| compound | space group | method | energy separation of the spin-split valence bands [meV] |
|---|---|---|---|
| NaLiMgGa4Se8 | C2/c | ML-r2SCAN+SOC | 0.00 |
| La2O3 | P-3m1 | ML-r2SCAN+SOC | 0.00 |
| C12H12BIAs8Pb | P-1 | ML-r2SCAN+SOC | 0.00 |
| IAs | P-62m | ML-r2SCAN+SOC | 0.00 |
| SrLi2Br4 | C2/m | ML-r2SCAN+SOC | 0.00 |
| K4Ag12Te3Se4S | P-1 | ML-r2SCAN+SOC | 0.00 |
| Ca2HfB4PtN6O6 | R-3 | ML-r2SCAN+SOC | 0.00 |
| K2Al2O3F2 | I-42m | ML-r2SCAN+SOC | 0.03 |
| KLiAu2Se2 | P-1 | ML-r2SCAN+SOC | 0.00 |
| AlTeF | Pm | ML-r2SCAN+SOC | 10.19 |
| C10H17N3O6 | P-1 | ML-r2SCAN+SOC | 0.00 |
| KTm2HfAgTe4Se2 | P21/c | ML-r2SCAN+SOC | 0.00 |
| CuMgVO4 | Cmcm | ML-r2SCAN+SOC | 0.00 |
| FrK2F3 | P2 | ML-r2SCAN+SOC | 2.20 |
| Ag2Sr2O3 | C2/c | ML-r2SCAN+SOC | 0.00 |
| SrMg2(SO4)3 | P63/m | ML-r2SCAN+SOC | 0.00 |